# Properties predicted by machine learning for materials that may not exist

Y2Mo4S15 (P21/c), at 300 K by ML-r²SCAN → isotopically pure lattice thermal conductivity 1.24 W/(m K)
La3BaS2F7 (P4/nmm, #129), evaluated at temperature T = 300 K by ML-r²SCAN → isotopically pure lattice thermal conductivity 2.77 W/(m K)
Sr2TeS (P21/c), temperature: 300 by ML-r2SCAN+rVV10 → mean lattice thermal conductivity with one isotope of each element at 300 K by the Boltzmann equation in r2SCAN 2.99 W/(m K)
AgCd2GaS4 (Cm), at 300 K by ML-r²SCAN → isotopically pure lattice thermal conductivity 1.09 W/(m K)
AlCu2SbO6 (P21/c, #14), temperature: 300 by ML-r²SCAN → mean lattice thermal conductivity with one isotope of each element at 300 K by the Boltzmann equation in r2SCAN 11.0 W/(m K)
PrBiHf2O7 (P21), at 300 K by ML-r²SCAN → isotopically pure lattice thermal conductivity 1.39 W/(m K)
Be2SrB6O12 (Fddd, #70) by ML-r²SCAN → mean lattice thermal conductivity with one isotope of each element at 300 K by the Boltzmann equation in r2SCAN 6.9 W/(m K)
SnSr4As4 (P-43n, #218), evaluated at temperature T = 300 K by ML-r2SCAN+rVV10 → isotopically pure lattice thermal conductivity 1.68 W/(m K)
Sr3MoSe3S3 (R-3) by ML-r²SCAN → mean lattice thermal conductivity with one isotope of each element at 300 K by the Boltzmann equation in r2SCAN 1.11 W/(m K)
Al2TeS2 (P21212), at 300 K by ML-r2SCAN+rVV10 → isotopically pure lattice thermal conductivity 5.4 W/(m K)
ScYN3 (C2/m, #12) by ML-r2SCAN+rVV10 → mean lattice thermal conductivity with one isotope of each element at 300 K by the Boltzmann equation in r2SCAN 10.5 W/(m K)
HfYSbO6 (P312, #149) by ML-r²SCAN → mean lattice thermal conductivity with one isotope of each element at 300 K by the Boltzmann equation in r2SCAN 9.8 W/(m K)
C2H8NBr (P21/m, #11), evaluated at temperature T = 300 K by ML-r2SCAN+rVV10 → isotopically pure lattice thermal conductivity 1.61 W/(m K)
ScLaTeO6 (P-31c, #163) by ML-r²SCAN → mean lattice thermal conductivity with one isotope of each element at 300 K by the Boltzmann equation in r2SCAN 5.7 W/(m K)
Al2ZnBaS5 (Pna21, #33) by ML-r2SCAN+rVV10 → mean lattice thermal conductivity with one isotope of each element at 300 K by the Boltzmann equation in r2SCAN 1.28 W/(m K)
Zn2AlO3Cl (P4/nmm), at 300 K by ML-r2SCAN+U → isotopically pure lattice thermal conductivity 7.7 W/(m K)
Li2InScTe4 (I-4) by ML-r²SCAN → mean lattice thermal conductivity with one isotope of each element at 300 K by the Boltzmann equation in r2SCAN 2.10 W/(m K)
K2Mn3Te4 (Ibam), at 300 K by ML-r2SCAN+rVV10 → isotopically pure lattice thermal conductivity 0.84 W/(m K)
VMgY2O6 (P21/c, #14), evaluated at temperature T = 300 K by ML-r2SCAN+U → isotopically pure lattice thermal conductivity 5.7 W/(m K)
ScZnHgCuTe4 (I-4, #82), evaluated at temperature T = 300 K by ML-r2SCAN+rVV10 → isotopically pure lattice thermal conductivity 1.09 W/(m K)
In2P3N7 (Cmc21, #36), temperature: 300 by ML-r²SCAN → mean lattice thermal conductivity with one isotope of each element at 300 K by the Boltzmann equation in r2SCAN 4.2 W/(m K)
Na2S3 (Imm2), at 300 K by ML-r2SCAN+rVV10 → isotopically pure lattice thermal conductivity 1.44 W/(m K)
C36H38 (P-1), at 300 K by ML-r²SCAN → isotopically pure lattice thermal conductivity 1.71 W/(m K)
Sr4BaTeSe3S7 (P1, #1), evaluated at temperature T = 300 K by ML-r2SCAN+rVV10 → isotopically pure lattice thermal conductivity 0.82 W/(m K)